Output of a DFT surrogate for possibly hypothetical materials (not simulated directly):

We ran ML-DFT-r2SCAN on the potassium barium zinc sulfide K2BaZn2S4 in C2/m and found that its band gap Eg neglecting spin-orbit coupling (r2SCAN) is 2.52 eV.
When C21H14BrSiS in P-1 is calculated with ML-DFT-r2SCAN, the band gap Eg neglecting spin-orbit coupling (r2SCAN) is 1.29 eV.
When Na4SnGeSeS5 in R3m is calculated with ML-DFT-r2SCAN, the band gap Eg neglecting spin-orbit coupling (r2SCAN) is 2.15 eV.
We ran ML-DFT-r2SCAN on BaAgTeH in Pm and found that its band gap Eg neglecting spin-orbit coupling (r2SCAN) is 1.78 eV.
We ran ML-DFT-r2SCAN on the potassium radium niobium oxide KRa2Nb3O10 in P4/mmm and found that its band gap Eg neglecting spin-orbit coupling (r2SCAN) is 1.87 eV.
When Y2Mg3P4 in P2/m is calculated with ML-DFT-r2SCAN, the band gap Eg neglecting spin-orbit coupling (r2SCAN) is 0.70 eV.
We ran ML-DFT-r2SCAN on the lithium magnesium gallium oxide LiMg6GaO8 in Fmm2 and found that its band gap Eg neglecting spin-orbit coupling (r2SCAN) is 4.64 eV.
We ran ML-DFT-r2SCAN on LiLaOSe in P4/nmm and found that its band gap Eg neglecting spin-orbit coupling (r2SCAN) is 3.11 eV.